ML-r2SCAN with hybrid band edges gives Ti0.7Tm0.3O1.85 on a GaN substrate (remark: a learned potential made the glass; this method failed a lab check; 4f levels left out) a conduction band offset (barrier for electrons) of 0.79 eV.
ML-r2SCAN with hybrid band edges predicts that Ge0.6Ga0.4O1.8 on a Si3Ge substrate (remark: a learned potential made the glass; this method failed a lab check) has a conduction band offset (barrier for electrons) of 0.23 eV.
ML-r2SCAN with hybrid band edges gives amorphous Ca0.5P0.5O1.5N0.17 on 4H-SiC (remark: a learned potential made the glass; this method failed a lab check) a conduction band offset (barrier for electrons) of 2.39 eV.
ML-r2SCAN with hybrid band edges predicts that Si0.7Ta0.3O2.15 on a SiGe substrate (remark: a learned potential made the glass; this method failed a lab check) has a conduction band offset (barrier for electrons) of 1.95 eV.
ML-r2SCAN with hybrid band edges predicts that Tm0.7Sr0.3O1.35 on a GaN substrate (remark: a learned potential made the glass; this method failed a lab check; 4f levels left out) has a conduction band offset (barrier for electrons) of 1.49 eV.
ML-r2SCAN with hybrid band edges predicts that Lu0.5Mg0.5O0.91N0.23 on a GaN substrate (remark: a learned potential made the glass; this method failed a lab check) has a conduction band offset (barrier for electrons) of 0.78 eV.
ML-r2SCAN with hybrid band edges gives Sr0.6Hf0.4O1.4 on a 4H-SiC substrate (remark: a learned potential made the glass; this method failed a lab check) a conduction band offset (barrier for electrons) of 0.00 eV.
ML-r2SCAN with hybrid band edges predicts that Si0.9Dy0.1O1.67N0.19 on a 4H-SiC substrate (remark: a learned potential made the glass; this method failed a lab check; 4f levels left out) has a conduction band offset (barrier for electrons) of 2.59 eV.
ML-r2SCAN with hybrid band edges predicts that amorphous Hf0.6Sr0.4O2 on 4H-SiC (remark: a learned potential made the glass; this method failed a lab check) has a conduction band offset (barrier for electrons) of 0.61 eV.
ML-r2SCAN with hybrid band edges gives amorphous Ta0.9Hf0.1O2.45 on GaN (remark: a learned potential made the glass; this method failed a lab check) a conduction band offset (barrier for electrons) of 1.30 eV.
ML-r2SCAN with hybrid band edges gives amorphous Ga0.9Ta0.1O1.6 on InAs (remark: a learned potential made the glass; this method failed a lab check) a conduction band offset (barrier for electrons) of 1.61 eV.
ML-r2SCAN with hybrid band edges gives amorphous Hf0.8Y0.2O1.9 on InGaAs2 (remark: a learned potential made the glass; this method failed a lab check) a conduction band offset (barrier for electrons) of 2.87 eV.
ML-r2SCAN with hybrid band edges gives Mg0.7Y0.3O1.15 on a 4H-SiC substrate (remark: a learned potential made the glass; this method failed a lab check) a conduction band offset (barrier for electrons) of -0.06 eV.
ML-r2SCAN with hybrid band edges gives Y0.5Zr0.5O1.5N0.17 on a GaAs substrate (remark: a learned potential made the glass; this method failed a lab check) a conduction band offset (barrier for electrons) of 1.59 eV.
ML-r2SCAN with hybrid band edges predicts that TmTbO3 on a GaN substrate (remark: a learned potential made the glass; this method failed a lab check; 4f levels left out) has a conduction band offset (barrier for electrons) of 1.31 eV.
ML-r2SCAN with hybrid band edges gives Al2Sr2O5 on a Ge substrate (remark: a learned potential made the glass; this method failed a lab check) a conduction band offset (barrier for electrons) of 2.59 eV.